Estimates for ideal, clean interfaces

- NiB(110) on ScGe(010): ML-r2SCAN+rVV10 interfacial work of separation 3.6 J/m²
- CrB₄(101) on CoAl₂O₄(100): ML-r2SCAN+rVV10 (remark: this method failed a lab check: work of separation) interfacial work of separation 2.4 J/m²